| crystal | method | remark | elastic modulus [GPa] |
|---|---|---|---|
| amorphous As36In6Se58 | ML-r2SCAN+rVV10 | a learned potential made the glass | 17.4 |
| amorphous 81.4SiO₂·9.3GeO₂·6.2MgO·3.1B₂O₃ | ML-r2SCAN+rVV10 | a learned potential made the glass | 62 |